{"formula": "Ba1 Ca2 Ir1", "sg": "R3m, rhombohedral", "xc": "ML-DFT (r2SCAN)", "spin polarisation of current [%]": -4}
{"formula": "ordered Eu₂AsBr₀.₅Cl₀.₅", "sg": "R-3, rhombohedral", "xc": "ML-r2SCAN+rVV10", "spin polarisation of current [%]": 95}
{"formula": "Hf3 Os3 Sc2 Sn1 Ta1", "sg": "Cmmm, orthorhombic", "xc": "ML-DFT (r2SCAN)", "spin polarisation of current [%]": 7}
{"formula": "Bi2CuMnSb5", "sg": "Cmc21", "xc": "ML-DFT (r2SCAN)", "spin polarisation of current [%]": 14}
{"formula": "Cr4 In3 Ni8 Sb1", "sg": "P-3m1, trigonal", "xc": "ML-DFT (r2SCAN)", "spin polarisation of current [%]": 19}
{"formula": "Cr1 Hf2 Zn3", "sg": "P6₃/mmc, hexagonal", "xc": "ML-DFT (r2SCAN)", "spin polarisation of current [%]": -5}
{"formula": "Cu1 Fe1 Pd1 Pt2", "sg": "P321, trigonal", "xc": "ML-DFT (r2SCAN)", "spin polarisation of current [%]": 48}
{"formula": "Fe2Rh8Au", "sg": "Pmmm", "xc": "ML-DFT (r2SCAN)", "spin polarisation of current [%]": 4}
{"formula": "Al5 Cu1 Zr2", "sg": "Pbam, orthorhombic", "xc": "ML-DFT (r2SCAN)", "spin polarisation of current [%]": 1}
{"formula": "Pu1 Ti5", "sg": "P6/mmm, hexagonal", "xc": "ML-DFT (r2SCAN)", "spin polarisation of current [%]": -17}
{"formula": "Ca1 Co1 Ga4 Ir2", "sg": "R-3m, rhombohedral", "xc": "ML-DFT (r2SCAN)", "spin polarisation of current [%]": 18}
{"formula": "Al2 Hf6 In1 Re1", "sg": "P4₂/mnm, tetragonal", "xc": "ML-DFT (r2SCAN)", "spin polarisation of current [%]": 3}
{"formula": "Ge6 Ir1 Rh1", "sg": "P-6m2, hexagonal", "xc": "ML-DFT (r2SCAN)", "spin polarisation of current [%]": 12}
{"formula": "Al1 Co1 Mn1", "sg": "P4/nmm, tetragonal", "xc": "ML-DFT (r2SCAN)", "spin polarisation of current [%]": 55}
{"formula": "Ag3 Br8 Mn1", "sg": "C2/m, monoclinic", "xc": "ML-r2SCAN+U+rVV10", "spin polarisation of current [%]": 68}
{"formula": "Co1 Se6 Ti3", "sg": "R-3, rhombohedral", "xc": "ML-DFT (r2SCAN)", "spin polarisation of current [%]": -18}